Estimates, from a fitted model

# ML-estimated average volume per atom [Å³]; ML-estimated heat of formation [eV atom⁻¹]; ML-estimated coefficient of linear thermal expansion [10⁻⁶ K⁻¹]; ML-estimated Debye temperature Θ_D [kelvins]; ML-estimated modulus of compression [GPa]
Al1 B3 H9 Sb1 Se3 is 15.1 -0.26 22.9 201 12
Al5 Ba3 Hg2 Na1 O13 is 14.5 -2.80 9.5 336 90
C1 F6 K1 Mn1 [P2_1/c, monoclinic] is 14.3 -2.59 23.1 280 30
V3Mo2H12C4O10F2 [P-1, triclinic] is 9.8 -1.27 17.7 396 40
O12 Rb1 S2 V3 is 13.2 -2.11 16.6 400 43
F1 Lu1 O10 Rb2 Ti4 is 13.6 -3.24 10.2 431 110
Cl2 Cu2 H3 N2 O2 is 12.9 -0.51 21.8 261 22
I1 O9 V2 Y1 is 13.9 -2.30 9.6 349 66